Learned estimates of DFT results for known or invented materials.

When Ca3Ni8Cu in R-3m is calculated with ML-r2SCAN, the predicted bandgap is 0.00 eV.
We ran an ML model of a dielectric-dependent hybrid + SOC on Ba0.5Sr0.5Zr0.75Hf0.25O3/PbZr0.25Ti0.75O3 (substrate: Ba0.5Sr0.5Zr0.75Hf0.25O3(001)) (remark: this method failed a lab check) and found that its Ec(PbZr0.25Ti0.75O3) - Ec(Ba0.5Sr0.5Zr0.75Hf0.25O3) is -1.87 eV.
We ran ML-r2SCAN on PdSbO2 in R-3m and found that its ρ(300 K) is 12.6 μΩ-cm.
When CsInS2 in R-3m is calculated with ML-r2SCAN and r2SCAN+rVV10, the electronic contribution to the dielectric constant is 5.29.
When Sr3LaMgPt9 in P-42m is calculated with ML-PBEsol, the predicted bandgap is 0.00 eV.
When SrYbAlGe in P2/m is calculated with ML-PBEsol + SOC, the ρ(300 K) is 63 μΩ-cm.
We ran ML-r2SCAN on Ca2AgAu4Si3 in P-4m2 and found that its plasma frequency is 4.98 eV.
When Ag2Nb2O7 in R3m is calculated with ML-r2SCAN, the elastic shear modulus is 51 GPa.
When a (110)-oriented surface of Fe6Ni5Ga in Immm is calculated with ML-r2SCAN, the specific surface energy is 2.29 J/m2.
When Pt(001) on Al-ended Ti3AlC2(0001) (312 MAX structure) is calculated with ML-r2SCAN+rVV10 (remark: this method failed a lab check), the work of separation (WoS) is 5.21 J/m2.
When a (110)-oriented surface of Cr3Mn3C in Fd-3m is calculated with an ML model of the study of adsorption in HSE06+D4 (starting from r2SCAN+rVV10's structures), the HSE06+D4 adsorption energy of oxygen is -2.05 eV.
When the Au(111) (Fm-3m)/BaWO4(101) (I41/a) interface, lattice match 3 is calculated with ML-r2SCAN+rVV10 with HSE06 band edges (remark: this method failed a lab check), the barrier height ΦBn is 3.75 eV.
When amorphous Co66Sn34 oxynitride with 50% N is calculated with ML-r2SCAN+rVV10 (remark: a learned potential made the glass), the energy of formation is -0.75 eV/atom.
When Mg2Er on BP(001) is calculated with ML-r2SCAN, the interfacial energy per unit area (γ_int) is -0.01 J/m2.
When a film of a-B0.7Hf0.3O1.65 on GaN is calculated with ML-r2SCAN with hybrid band edges (remark: a learned potential made the glass; this method failed a lab check), the Ec(B0.7Hf0.3O1.65) - Ec(GaN) is 3.44 eV.
We ran ML-r2SCAN on Sc17HfB36 in R-3m and found that its formation energy is -0.90 eV/atom.
When a-Si25Sb14Te15S46 is calculated with ML-r2SCAN (remark: a learned potential made the glass), the static relative permittivity is 9.2.
We ran ML-r2SCAN on Ti3Au5 in Pmna and found that its formation energy is -0.44 eV/atom.
When La2Er2Mg2InAl in Fmm2 is calculated with ML-r2SCAN, the bulk modulus B is 48.3 GPa.
We ran ML-r2SCAN+rVV10 on monolayer ZrNCl on Zn(10-10) and found that its ideal work of separation (unrelaxed) is 0.29 J/m2.
When amorphous 57.1TiO2·23.6Ta2O5·19.3B2O3 is calculated with ML-r2SCAN+rVV10 (remark: a learned potential made the glass), the energy of formation is -2.99 eV/atom.
When a-Ga15Ge13Sb35Se37 is calculated with ML-r2SCAN+D3 (remark: a learned potential made the glass), the predicted bandgap without tail states is 1.24 eV.
When a terbium dopant on a strontium site in Sr5Ge2N6 in C2/c is calculated with ML-HSE06 (remark: further charges may be stable; 4f levels left out), the (0/-1) defect level above the top of the valence band is 2.61 eV.
When Sc2Te2S2O13 in P-1 is calculated with ML-r2SCAN, the ε_elec from r2SCAN is 3.41.
We ran ML-r2SCAN+rVV10 with HSE06 band edges on the Ru(10-10) (P63/mmc)/CaO(100) (Fm-3m) interface (remark: this method failed a lab check) and found that its barrier height ΦBn is 2.35 eV.
We ran ML-r2SCAN on CaNbRh2Bi2 in Pmn21 (remark: without LO-TO splitting) and found that its top zone-centre optical mode is 231 cm^-1.
We ran ML-HSE06 on an ytterbium dopant on a lithium site in LiBeN in P21/c (remark: further charges may be stable) and found that its (+1/0) defect level above the top of the valence band is 3.44 eV.
When Cs3Rb3FeC2N2O4 in R-3 is calculated with ML-r2SCAN+U+rVV10, the conduction-band effective mass is 1.75 m0.
When Cs4NdHo3Te8 in P63/mmc is calculated with ML-HSE06, the electronic contribution to the dielectric constant is 5.75.
When CaGaPO in P63mc is calculated with ML-r2SCAN, the bulk modulus B is 78 GPa.
When BaZnSb2O5 in P4mm is calculated with ML-r2SCAN, the predicted bandgap is 0.89 eV.
When bilayer LuHI is calculated with ML-r2SCAN+rVV10 (remark: this method failed a lab check), the interlayer separation energy is 0.247 J/m2.